A fitted model's guesses for materials that may not exist (not calculations)

Q: What does ML-r²SCAN give for Ba2Pd4Ga3 in No. 64?
A: The imaginary dielectric function ε2 (interband only) at 1.5 eV is 19.6.

Task: estimate the ML-r²SCAN result for Ni17AgGeAs2 in No. 8.
Answer: imaginary dielectric function ε2 (interband only) at 1.5 eV 31.2

Q: What does ML-r²SCAN give for VPd6Zn in No. 123?
A: The imaginary dielectric function ε2 (interband only) at 1.5 eV is 50.1.

Task: estimate the ML-r²SCAN result for Cu3Sn8Ru2 in No. 25.
Answer: imaginary dielectric function ε2 (interband only) at 1.5 eV 31.5